Machine-learning estimates, not calculations

Calculations on Li at a site normally held by Al with the V_Al defect as its nearest neighbour in α-Al2O3 with estimated HSE06 (remark: shallow levels aren't counted) yield an energy of the +2/+1 transition below the conduction band bottom of 7.64 eV. With estimated HSE06, we obtain for F replacing an O atom next to a Na_i interstitial in monoclinic HfO2 (remark: shallow levels aren't counted) a transition level below conduction band (+2/0) of 0.61 eV. Calculations on Ge incorporated on the C sublattice neighboring vanadium incorporated on the Si sublattice in 4H-SiC with ML-HSE (remark: shallow levels aren't counted) yield a (+2/+1) double donor level below the conduction band of 3.06 eV.